Estimated by a model fitted to DFT

silicon carbide (SiC) (P6₃mc), vacancy-mediated vanadium diffusion on the C sublattice, 4H, q = +2 by ML-estimated r2SCAN -> migration barrier 5.21 eV